Estimates, from a fitted model

Recall that the ML-estimated Poisson's ratio of GaNi₄Sr is 0.35.